Properties predicted by machine learning for possibly hypothetical materials (not calculations).

Sc2SiS (space group I41/amd), Vac_S⁰ center, S-rich
functional: ML-HSE06 hybrid DFT
formation energy: 4.6 eV

melt-quenched amorphous Te0.51Al0.49O1.755
functional: ML-r2SCAN meta-GGA
remark: a learned potential made the glass
ε_s: 13